Estimates, from a fitted model

Columns: ML-estimated forbidden gap [electron volts]; ML-estimated thermal conductivity [W m⁻¹ K⁻¹]; ML-estimated Young modulus [gigapascals]; ML-estimated bulk modulus [GPa]; ML-estimated energy of formation [eV atom⁻¹]
In2N(PO4)3, 4.55, 2.84, 71, 51, -2.02
Cd0.2Zn0.5S0.5O0.8, 3.26, 2.07, 79, 80, -1.30
Cu1.17Zn0.83O, 2.00, 3.06, 81, 108, -0.93
RbNaCr0.9Co0.1O4, 1.73, 1.41, 37.4, 33.4, -1.98
Sn0.35Te0.66Pb0.65Se0.34, 0.10, 1.09, 63, 44.2, -0.38
Cd1.3Mn0.7Os2O7, 0.31, 3.75, 165, 177, -1.34
YSiS3, 2.95, 2.07, 59, 44.0, -1.61
Cs2OsCl6 (space group #225), 1.75, 0.73, 15.4, 12.2, -1.49
BaAsS3, 2.76, 1.00, 37.4, 26.9, -1.19
CoNb0.04Ta1.96O6, 3.19, 3.29, 232, 209, -2.71
Rb2PtBr6, 1.81, 0.65, 17.8, 13.9, -1.19
CsMnC3O3, 2.93, 2.38, 41.1, 34.0, -1.12
InSb0.99N0.01, 0.13, 8.7, 54, 47.5, -0.14
K6Ta0.7Nb3.3S25, 1.95, 1.08, 28.0, 19.3, -0.91
Pb0.98Zr0.02O, 2.36, 2.23, 44.4, 26.2, -1.20
K2NaAlP2, 1.94, 1.39, 39.7, 28.7, -0.71
CuGa0.82Cr0.18O2, 2.75, 3.69, 152, 174, -1.62
Ca3Be2Zn4As6, 1.22, 3.46, 99, 65, -0.71
Na2Mo6O13, 0.75, 4.54, 162, 144, -2.04
PrAl2.7In0.3S6, 2.67, 0.94, 69, 55, -1.59
InSeTe2, 0.65, 8.8, 35.4, 29.7, -0.32
Cs2AgBi0.23Sb0.77Br6, 2.14, 0.354, 23.2, 22.8, -1.23
Zn0.3Hg0.7S, 1.24, 0.99, 55, 62, -0.45
Re0.96Zr0.04SSe, 1.27, 10.2, 125, 93, -0.57